According to ML-DFT (r2SCAN), ScRuSi₃ in I4mm has a resistivity ρ at 300 K of 33.5 μΩ·cm.

At the ML-DFT (r2SCAN) level, LaAl₄Si₃ in P1̄ shows a resistivity ρ at 300 K of 25.4 μΩ·cm.

At the ML-DFT (PBEsol) level, Nb5Tc4Ir in P4/mmm shows a resistivity ρ at 300 K of 17.6 μΩ·cm.

According to ML-DFT (r2SCAN), Nb₈VZnC₁₀ in F4̄3m has a resistivity ρ at 300 K of 79 μΩ·cm.

According to ML-DFT (PBEsol), CaSi₂Sb in C2/m has a resistivity ρ at 300 K of 51 μΩ·cm.

According to ML-DFT (r2SCAN), Dy₃AgGa₃ in C2/m has a resistivity ρ at 300 K of 80 μΩ·cm.

According to ML-DFT (r2SCAN), BaHf₂Al₉Co₂Au₂ in Cm has a resistivity ρ at 300 K of 27.9 μΩ·cm.

According to ML-DFT (r2SCAN), Sb₂S in P3̄m1 has a resistivity ρ at 300 K of 69 μΩ·cm.